orthorhombic SiS2(010) on tetragonal ZrO2(100) | ML-r2SCAN+rVV10 with HSE06 band edges | valence band lineup (SiS2 measured from ZrO2): -0.23 eV
ordered Cs0.25Li0.75Ge in P-43m, No. 215 | ML-DFT-r2SCAN | predicted Eg: 1.48 eV
HfGeO3 in P42/nmc, No. 137, substitutional nickel on the hafnium site | an ML model of the study of a defect (r2SCAN+rVV10, against HSE06's band edges) (remark: further charges may be stable) | ΔEf of the defect at midgap under optimal growth conditions for its formation: 1.28 eV
a-Si26.4Sc4.2La4.2O65.3 | ML-DFT-r2SCAN (remark: a learned potential made the glass) | formation energy per atom (ΔEf): -3.09 eV/atom
amorphous In23Lu15Te62 | ML-r2SCAN with HSE06's shift (remark: a learned potential made the glass; this method failed a lab check) | predicted Tauc bandgap Eg: 1.17 eV
R-3m Bi2Se3(0001) on Pnma TlAgTe(100), fit 2 | ML-r2SCAN+rVV10 (remark: this method failed a lab check) | work of interfacial separation: 0.33 J/m2
CaLa9Sn2 in P4/mmm, No. 123 | ML-r2SCAN, quasi-harmonic to first order | average linear CTE at 300 K (r2SCAN): 13.5 ppm/°C
Cr4Hg2Se9S in R3m, No. 160 | ML-DFT-r2SCAN | ΔEf: -0.50 eV/atom
(010) Cu6As5 surface in C2/c, No. 15 | ML-DFT-r2SCAN | γ_surf: 0.53 J/m2
ZnP2O4 in P21/c | ML-r2SCAN and r2SCAN+rVV10 | ion-clamped dielectric constant: 3.20
Zr/diamond(110) contact | ML-r2SCAN with HSE06 band edges (remark: this method failed a lab check) | n-type SBH: 4.37 eV
ErTeO4 in C2/c, No. 15, evaluated at temperature T = 300 K | ML-DFT-r2SCAN | κL (isotopically pure): 3.9 W/m-K
Sm2GaTe in Cmcm | ML-DFT-r2SCAN | ΔEf: -1.23 eV/atom
Ca4Al3Si5 in P-6m2, No. 187 | ML-r2SCAN+rVV10 | predicted Eg: 0.00 eV
La7As2Te2 in Imm2, No. 44 | ML-DFT-r2SCAN | bulk modulus: 51.7 GPa
(110) Sn4GePI surface in I-4, No. 82 | ML-r2SCAN+D4 | ionization potential (IP): 4.69 eV